Estimated by a model fitted to DFT

ML-HSE06 gives a Fe_i interstitial beside an O_N substitution in wurtzite GaN an association energy for O_N(+1) + Fe_i(+1) → O_N–Fe_i(+2) of -0.61 eV.

ML-predicted HSE06 gives Cu at a Si site next to a Li interstitial in alpha-quartz SiO2 in P3221 a binding energy (positive if they attract) (Cu_Si(0) + Li_i(+1) → Cu_Si–Li_i(+1)) of 0.75 eV.

ML-predicted HSE06 predicts that a complex of an extra, interstitial Li atom and an extra, interstitial N atom in monoclinic HfO2 has a binding energy (positive if they attract) (Li_i(+1) + N_i(-1) → Li_i–N_i(0)) of 0.64 eV.

ML-HSE06 predicts that Ba migration by the vacancy mechanism in SiC in P63mc (4H, on C's site, paired with a vacancy of C, charge 0) has a migration barrier of 4.54 eV.

ML-predicted HSE06 predicts that the Fe-on-Al substitution and the O interstitial on neighbouring sites in α-Al2O3 in R-3c has a binding energy (positive if they attract) (Fermi level at the valence band's top) of -0.64 eV.

surrogate HSE06 gives a complex of the Cu_i defect and one As atom in place of a host Be atom at nearest-neighbour separation in bromellite (BeO) a stabilization energy of the pair in As_Be(-1) + Cu_i(+1) → As_Be–Cu_i(0) of 2.01 eV.

ML-estimated r2SCAN predicts that the Cu interstitial in charge state 0 in garnet Y3Al5O12 has an activation energy for migration of 0.31 eV.

estimated HSE06 gives the N_Ge substitutional defect with Sn at a site normally held by Ge as its nearest neighbour in SiGe, ordered as zinc blende (the real alloy is random) an equilibrium binding energy at mid-gap of 0.23 eV.

ML-HSE06 gives a single Be atom replacing W with one Ti atom in place of a host W atom as its nearest neighbour in bulk 2H-WS2 (remark: shallow levels aren't counted) a ε(-2/-3) above the valence band maximum of 1.33 eV.

estimated HSE06 gives a Ga_O substitution next to a Sc atom occupying a Si site in orthorhombic Si2N2O (remark: shallow levels aren't counted) a location of ε(-1/-2) above the valence band edge of 4.32 eV.

ML-HSE06 gives the first-neighbour pair formed by W at a site normally held by In and a single C interstitial in bixbyite In2O3 in Ia-3 (remark: shallow levels aren't counted) a +7/+5 charge-state transition energy above the VBM of 0.82 eV.

ML-predicted HSE06 gives fluorine substituting for oxygen next to manganese replacing a tin atom in α-SnO a E_B (neutral) of 0.43 eV.

ML-HSE06 predicts that the nearest-neighbour pair of the Be interstitial and an empty W lattice site in bulk 2H-WSe2 has a charge-conserving binding energy for v_W(-2) + Be_i(0) → v_W–Be_i(-2) of 2.7 eV.

ML-estimated HSE06 gives the P_Zr-C_i complex in zircon, ZrSiO4 (remark: shallow levels aren't counted) a (-2/-3) level measured from the valence band maximum of 5.39 eV.

surrogate HSE06 predicts that a complex of F on the S site and Nb in place of one Mo atom in 2H-MoS2 in P63/mmc has a complex binding energy for total charge 0 of 0.79 eV.

ML-predicted r2SCAN gives interstitial silicon diffusion in SnO2 in P42/mnm (rutile, charge +2) a migration energy of 1.13 eV.